Estimated by a model fitted to DFT

1. cubic Th(110) on a monoclinic MgWO₄(110) substrate: surrogate r2SCAN+rVV10 (remark: this method failed a lab check: work of separation) work of separation 2.83 J/m²